Output of a DFT surrogate for possibly hypothetical materials (not simulated directly):

Within ML-DFT-r2SCAN, FrPbF3 (R3c) is found to have a bulk modulus of 26.1 GPa.
Within ML-DFT-r2SCAN, K6MgZr2GaF19 (Imma) is found to have an isotope-pure κph at room temperature, averaged over directions (BTE, r2SCAN) of 0.77 W m-1 K-1.
CsRbCuP (P21/m) was studied in an ML model of an optimally tuned hybrid with spin-orbit coupling, where its estimated electronic band gap equals 1.83 eV.
Ba5Ga2Sn5 (C2/m) was studied in ML-DFT-r2SCAN, where its estimated electronic band gap equals 0.00 eV.
the a-SiO2/a-HfO2 interface with Ra–Cs oxide interlayer (cation ratio 75:25) was studied in ML-DFT-r2SCAN (remark: a learned potential made the glass; this method failed a lab check; the HfO2 is largely crystalline), where its ΔVt equals -1.472 V.
Within ML-r2SCAN+rVV10 on a learned potential's paths, migration of the selenium vacancy in CaZnSe2 (Pmn21) (path: the easiest) is found to have a migration energy ΔEm of 0.89 eV.
Within ML-DFT-r2SCAN, ZrMg6Pt5 (P2/m) is found to have an estimated electronic band gap of 0.00 eV.
Within ML-DFT-r2SCAN, KAl3GeSb2 (Ama2) (temperature: 300) is found to have an isotope-pure κph at room temperature, averaged over directions (BTE, r2SCAN) of 1.46 W m-1 K-1.
Within ML-r2SCAN with HSE06 band edges, the SiGe(001)–CuAl interface (remark: this method failed a lab check) is found to have an n-type Schottky barrier of 0.67 eV.
V_{Cs} in ordered Cs1.5Rb0.5AuBi (Pm) was studied in ML-r2SCAN+rVV10 with HSE06 band edges (remark: further charges may be stable), where its acceptor ionization energy (0/1−) equals 0.21 eV.
Within ML-DFT-r2SCAN, the BaSr2Hf7MgW21(111) surface (Fm-3m) is found to have a work function of 2.86 eV.
Ba2Mg3As5 (P-4m2) was studied in ML-DFT-r2SCAN, where its formation energy per atom equals -0.93 eV/atom.
Ga3H2Cd (P4/mmm) was studied in ML-DFT-r2SCAN, where its resistivity ρ at 300 K equals 12.6 μΩ cm.
Within ML-DFT-r2SCAN, the Rh3Pt4(001) surface (I4/mmm) is found to have a work function of 5.43 eV.
amorphous Al58Hf26Si16 oxide was studied in ML-r2SCAN+rVV10 (remark: a learned potential made the glass), where its formation energy relative to the pure elements equals -3.31 eV/atom.
Within ML-HSE06+SOC, GaSb/InAs0.375P0.375Sb0.25 on InAs(110) (remark: this method failed a lab check) is found to have a band offset CBM(InAs0.375P0.375Sb0.25) − CBM(GaSb) of -0.72 eV.